Approximate values from a learned model for materials that may not exist.

With ML-r2SCAN meta-GGA, we obtain for a crystalline Al<sub>3</sub>Ta/amorphous HfO<sub>2</sub> stack (remark: a learned potential made the glass) a unrelaxed work of separation of 2.14 J/m².

Calculations on a MgPd/amorphous ZrO<sub>2</sub> stack with ML-r2SCAN meta-GGA (remark: a learned potential made the glass) yield a unrelaxed work of separation of 1.87 J/m².

With ML-r2SCAN meta-GGA, we obtain for Si3Ti on amorphous ZrO2 (remark: a learned potential made the glass) a unrelaxed work of separation of 1.88 J/m².

Calculations on crystalline AlTa on amorphous SiO2 with ML-r2SCAN meta-GGA (remark: a learned potential made the glass) yield a unrelaxed work of separation of 1.72 J/m².

With ML-r2SCAN meta-GGA, we obtain for a crystalline TaTiN<sub>2</sub>/amorphous HfO<sub>2</sub> stack, interfacial oxygen 7 nm⁻² (remark: a learned potential made the glass) a unrelaxed work of separation of 4.74 J/m².

Calculations on a Fe<sub>3</sub>Cd/amorphous HfO<sub>2</sub> stack, interfacial oxygen 4.5 nm⁻² with ML-r2SCAN meta-GGA (remark: a learned potential made the glass) yield a unrelaxed work of separation of 2.30 J/m².

Calculations on a crystalline NbAlN<sub>2</sub>/amorphous ZrO<sub>2</sub> stack, interfacial oxygen 4.5 nm⁻² with ML-r2SCAN meta-GGA (remark: a learned potential made the glass) yield a unrelaxed work of separation of 5.33 J/m².

With ML-r2SCAN meta-GGA, we obtain for a crystalline MoCr/amorphous HfSiO<sub>4</sub> stack (remark: a learned potential made the glass) a unrelaxed work of separation of 1.88 J/m².

With ML-r2SCAN meta-GGA, we obtain for a largely disordered Zn<sub>3</sub>W/amorphous SiO<sub>2</sub> stack (remark: a learned potential made the glass) a unrelaxed work of separation of 0.68 J/m².

With ML-r2SCAN meta-GGA, we obtain for a Co<sub>3</sub>Ca/amorphous ZrO<sub>2</sub> stack (remark: a learned potential made the glass) a unrelaxed work of separation of 2.62 J/m².

Calculations on a crystalline RuN/amorphous HfO<sub>2</sub> stack with ML-r2SCAN meta-GGA (remark: a learned potential made the glass) yield a unrelaxed work of separation of 1.84 J/m².

Calculations on a crystalline NiNbN<sub>2</sub>/amorphous SiO<sub>2</sub> stack with ML-r2SCAN meta-GGA (remark: a learned potential made the glass) yield a unrelaxed work of separation of 0.79 J/m².

With ML-r2SCAN meta-GGA, we obtain for an Al<sub>3</sub>Sr/amorphous SiO<sub>2</sub> stack (remark: a learned potential made the glass) a unrelaxed work of separation of 1.61 J/m².

With ML-r2SCAN meta-GGA, we obtain for Ti3Ni on amorphous Al2O3 with 7 O/nm² between them (remark: a learned potential made the glass) a unrelaxed work of separation of 2.69 J/m².

With ML-r2SCAN meta-GGA, we obtain for a crystalline HfTaN<sub>2</sub>/amorphous HfSiO<sub>4</sub> stack (remark: a learned potential made the glass) a unrelaxed work of separation of 0.79 J/m².

Calculations on an AgSi/amorphous HfO<sub>2</sub> stack with ML-r2SCAN meta-GGA (remark: a learned potential made the glass) yield a unrelaxed work of separation of 1.26 J/m².

Calculations on a largely disordered Tl<sub>3</sub>Zr/amorphous Al<sub>2</sub>O<sub>3</sub> stack with ML-r2SCAN meta-GGA (remark: a learned potential made the glass) yield a unrelaxed work of separation of 0.99 J/m².

With ML-r2SCAN meta-GGA, we obtain for a crystalline V<sub>3</sub>NbN<sub>4</sub>/amorphous HfO<sub>2</sub> stack (remark: a learned potential made the glass) a unrelaxed work of separation of 1.79 J/m².

Calculations on a crystalline MgYC<sub>2</sub>/amorphous Al<sub>2</sub>O<sub>3</sub> stack with ML-r2SCAN meta-GGA (remark: a learned potential made the glass) yield a unrelaxed work of separation of 2.77 J/m².

Calculations on a Ta<sub>3</sub>Rh/amorphous Al<sub>2</sub>O<sub>3</sub> stack with ML-r2SCAN meta-GGA (remark: a learned potential made the glass) yield a unrelaxed work of separation of 2.78 J/m².

With ML-r2SCAN meta-GGA, we obtain for crystalline Sr on amorphous Al2O3 with 7 O/nm² between them (remark: a learned potential made the glass) a unrelaxed work of separation of 2.42 J/m².

With ML-r2SCAN meta-GGA, we obtain for an AuCu/amorphous SiO<sub>2</sub> stack (remark: a learned potential made the glass) a unrelaxed work of separation of 0.20 J/m².

Calculations on a Pb<sub>3</sub>Ta/amorphous HfO<sub>2</sub> stack with ML-r2SCAN meta-GGA (remark: a learned potential made the glass) yield a unrelaxed work of separation of 0.33 J/m².

Calculations on a Hf<sub>3</sub>Cr/amorphous SiO<sub>2</sub> stack with ML-r2SCAN meta-GGA (remark: a learned potential made the glass) yield a unrelaxed work of separation of 3.20 J/m².

Calculations on a V<sub>3</sub>Ta/amorphous HfO<sub>2</sub> stack, interfacial oxygen 4.5 nm⁻² with ML-r2SCAN meta-GGA (remark: a learned potential made the glass) yield a unrelaxed work of separation of 3.43 J/m².

With ML-r2SCAN meta-GGA, we obtain for a CrPt/amorphous Al<sub>2</sub>O<sub>3</sub> stack (remark: a learned potential made the glass) a unrelaxed work of separation of 1.95 J/m².

With ML-r2SCAN meta-GGA, we obtain for a largely disordered Pb<sub>3</sub>Nb/amorphous HfO<sub>2</sub> stack, interfacial oxygen 2 nm⁻² (remark: a learned potential made the glass) a unrelaxed work of separation of 1.70 J/m².

With ML-r2SCAN meta-GGA, we obtain for a BaIr/amorphous ZrO<sub>2</sub> stack (remark: a learned potential made the glass) a unrelaxed work of separation of 2.28 J/m².

With ML-r2SCAN meta-GGA, we obtain for a Zn<sub>3</sub>Ni/amorphous Al<sub>2</sub>O<sub>3</sub> stack, interfacial oxygen 4.5 nm⁻² (remark: a learned potential made the glass) a unrelaxed work of separation of 2.61 J/m².

With ML-r2SCAN meta-GGA, we obtain for a SbW/amorphous ZrO<sub>2</sub> stack (remark: a learned potential made the glass) a unrelaxed work of separation of 0.26 J/m².

With ML-r2SCAN meta-GGA, we obtain for crystalline Ti3V on amorphous HfSiO4 with 7 O/nm² between them (remark: a learned potential made the glass) a unrelaxed work of separation of 1.99 J/m².

With ML-r2SCAN meta-GGA, we obtain for a La<sub>3</sub>Cr/amorphous ZrO<sub>2</sub> stack (remark: a learned potential made the glass) a unrelaxed work of separation of 3.72 J/m².